Approximate values from a learned model for real and hypothetical materials

| Compound | Symmetry | System | Functional | Remark | Result |
|---|---|---|---|---|---|
| monoclinic SrAl2O4 | P21 | Sr-site La (La_Sr), at the chemical potential limit most favorable to the defect | ML-r²SCAN with HSE06 band edges | further charges may be stable | formation energy with Fermi level in mid gap -1.19 eV |
| Cu2CdGeS4 | I-42m | interstitial H, in the growth that favours it most | ML-r²SCAN with HSE06 band edges | further charges may be stable | formation energy with Fermi level in mid gap 1.67 eV |
| orthorhombic CsCuHfS3 | Cmcm | Hf vacancy (V_Hf), at the chemical potential limit most favorable to the defect | ML-r²SCAN+rVV10 with HSE06 band edges | further charges may be stable | formation energy with Fermi level in mid gap 1.49 eV |
| C13H6HgN4OS2 | C2/c | Tb on Hg's site, in the growth that favours it most | ML-r²SCAN with HSE06 band edges | further charges may be stable | formation energy with Fermi level in mid gap 2.13 eV |
| rhombohedral MgS | R3m | Mg-site Al (Al_Mg), at the chemical potential limit most favorable to the defect | ML-r²SCAN with HSE06 band edges | further charges may be stable | formation energy with Fermi level in mid gap -0.59 eV |
| monoclinic Y4Ga2O9 | P21/c | Ga vacancy (V_Ga), at the chemical potential limit most favorable to the defect | ML-r²SCAN with HSE06 band edges | further charges may be stable | formation energy with Fermi level in mid gap 3.01 eV |
| La3AlO6 | R-3 | interstitial H | an ML model of the study of a defect (r²SCAN, against HSE06's band edges) | further charges may be stable | defect's formation energy in mid-gap, under the growth that favours it 0.81 eV |
| orthorhombic GeTe | Pnma | Te vacancy (V_Te), at the chemical potential limit most favorable to the defect | ML-r²SCAN+rVV10 with HSE06 band edges | further charges may be stable | formation energy with Fermi level in mid gap 1.79 eV |
| K2FeP2S6 | P21/c | interstitial K, in the growth that favours it most | ML-r²SCAN+rVV10 with HSE06 band edges | further charges may be stable | formation energy with Fermi level in mid gap 1.91 eV |
| Cu2GeTeS2 | Imm2 | Ti on Cu's site | an ML model of the study of a defect (r²SCAN, against HSE06's band edges) | further charges may be stable | defect's formation energy in mid-gap, under the growth that favours it 2.31 eV |
| triclinic SrLaTa2O3N3 | P1 | Ta-on-N antisite (Ta_N), at the chemical potential limit most favorable to the defect | ML-r²SCAN with HSE06 band edges | further charges may be stable | formation energy with Fermi level in mid gap 1.90 eV |
| monoclinic ordered RbTe0.75Se0.25 | P2/m | interstitial Cl (Cl_i) | an ML model of the study of a defect (r²SCAN+rVV10, against HSE06's band edges) | further charges may be stable | defect's formation energy in mid-gap, under the growth that favours it 0.68 eV |